According to ML-HSE06 hybrid DFT, FeZr₃Sb₂P₆O₂₄ in R3 has an estimated band gap of 2.79 eV.